ordered In0.75Al0.25P in P-43m, No. 215 by an ML model of an optimally tuned hybrid with spin-orbit coupling => estimated band gap 2.13 eV
PtGaYCaO6 in Pc, No. 7 by ML-DD-r2SCANH with spin-orbit coupling => estimated band gap 3.83 eV
NiNbScHfAs2C2 in P63mc, No. 186 by ML-HSE06 => estimated band gap 0.00 eV
Be3B6Si2 in R-3c, No. 167 by ML-HSE06 => estimated band gap 0.61 eV